Estimated by a model fitted to DFT

the ZrB12 (100)/Ca (100) interface was studied in surrogate r2SCAN+rVV10, where its work per unit area to separate the interface into two free surfaces equals 2.6 J/m².

Within surrogate r2SCAN+rVV10, the InGaAs2 (100) [zincblende (110)]/MgI2 (01-11) interface is found to have a work per unit area to separate the interface into two free surfaces of 0.3 J/m².

Within surrogate r2SCAN+rVV10, Pm-3m BaNbO3(100) on Fd-3m ZnGa2O4(100) (remark: this method failed a lab check: work of separation) is found to have a work per unit area to separate the interface into two free surfaces of 3.1 J/m².

F-43m ScAuSn(100) on P21/c TaON(11-1) was studied in surrogate r2SCAN+rVV10, where its work per unit area to separate the interface into two free surfaces equals 1.5 J/m².